These calculated values have been blurred a little, so none is exact.

Using approximate DFT-HSE06, we find that the complex binding energy (positive = bound) for neutral defects for the O–Ti complex (O<sub>i</sub>–Ti<sub>Si</sub>) in 4H-carborundum (#186) is about 1.0 eV.
Method: approximate DFT-HSE06; property: E<sub>c</sub> − ε(3+/2+); structure: the vacancy–Ti complex (VO–TiMg) in magnesium monoxide (MgO) (#225); value: about 3.9 eV.
Approximate DFT-r2SCAN predicts the vacancy–solute binding energy (positive values indicate attraction) for Va<sub>Ni</sub>-mediated Ru<sub>Ni</sub> diffusion in fcc nickel to be 0.05 eV.
Here the E<sub>v</sub>(Ca<sub>4</sub>P<sub>2</sub>O) - E<sub>v</sub>(Te<sub>4</sub>O<sub>9</sub>) for anti-Ruddlesden-Popper Ca<sub>4</sub>P<sub>2</sub>O(101) on a rhombohedral Te<sub>4</sub>O<sub>9</sub>(0001) substrate is given by approximate r2SCAN+rVV10 with HSE06 band edges as 2.3 eV.
